These calculated values have been blurred a little, so none is exact

Q: What does approximate HSE give for the fluorine-nitrogen pair (F_i–N_C) in 4H-carborundum (P63mc, No. 186)?
A: The pairing energy ((N_C–F_i)^0 formed from N_C^+ + F_i^-, > 0 is attractive) is 0.81 eV.

Q: What does approximate HSE give for the vacancy-fluorine pair (V_Hf–F_O) in monoclinic hafnium(IV) oxide (remark: v_Hf(-4) may not be converged)?
A: The pairing energy ((F_O–V_Hf)^3- formed from F_O^+ + V_Hf^4-, > 0 is attractive) is 1.48 eV.

Q: What does approximate HSE give for a silicon-vacancy complex (V_Ge–Si_Ge) in Ge (germanium)?
A: The pairing energy ((Si_Ge–V_Ge)^- formed from Si_Ge^0 + V_Ge^-, > 0 is attractive) is -0.22 eV.

Task: estimate the approximate HSE result for the tin-tin pair (Sn_In–Sn_In) in CuAu-type InGaAs2 (an ordered alloy) (remark: Sn_In–Sn_In(+2) can rearrange into a lower defect).
Answer: pairing energy ((Sn_In–Sn_In)^2+ formed from Sn_In^+ + Sn_In^+, > 0 is attractive) -0.57 eV

Task: estimate the approximate HSE result for the hafnium-fluorine pair (Hf_Al–F_O) in α-aluminum(III) oxide.
Answer: pairing energy ((F_O–Hf_Al)^- formed from F_O^- + Hf_Al^0, > 0 is attractive) 2.12 eV

Task: estimate the approximate HSE result for the carbon-arsenic pair (C_i–As_C) in diamond (carbon).
Answer: pairing energy ((As_C–C_i)^0 formed from As_C^+ + C_i^-, > 0 is attractive) 4.49 eV

Q: What does approximate HSE give for a vacancy of Sb next to interstitial H in zinc-blende GaSb (F-43m) (remark: v_Sb–H_i can rearrange into a lower defect; v_Sb(-1) can rearrange into a lower defect; v_Sb can rearrange into a lower defect)?
A: The pairing energy ((V_Sb–H_i)^0 formed from V_Sb^- + H_i^+, > 0 is attractive) is 1.78 eV.

Task: estimate the approximate HSE result for the silicon-silicon pair (Si_Zn–Si_Zn) in ZnO (zinc monoxide) (remark: Si_Zn–Si_Zn(+4) may not be converged).
Answer: pairing energy (neutral pair from neutral constituents, > 0 is attractive) -2.27 eV

Task: estimate the approximate HSE result for the strontium-silicon pair (Sr_Zr–Si_Zr) in monoclinic zirconium(IV) oxide (P21/c, No. 14) (remark: the host may rearrange around Si_Zr–Sr_Zr(0); the host may rearrange around Sr_Zr(0)).
Answer: pairing energy ((Si_Zr–Sr_Zr)^0 formed from Si_Zr^0 + Sr_Zr^0, > 0 is attractive) 1.68 eV

Q: What does approximate HSE give for the zinc-carbon pair (Zn_Si–C_Si) in Si (elemental silicon)?
A: The pairing energy (neutral pair from neutral constituents, > 0 is attractive) is 0.89 eV.

Task: estimate the approximate HSE result for the phosphorus-magnesium pair (P_In–Mg_In) in InP (indium monophosphide).
Answer: pairing energy ((Mg_In–P_In)^+ formed from Mg_In^- + P_In^2+, > 0 is attractive) 0.63 eV

Task: estimate the approximate HSE result for the vacancy-zinc pair (V_Ga–Zn_Ga) in GaN (gallium mononitride) (remark: Zn_Ga–v_Ga can rearrange into a lower defect).
Answer: pairing energy ((Zn_Ga–V_Ga)^2- formed from Zn_Ga^- + V_Ga^-, > 0 is attractive) -0.16 eV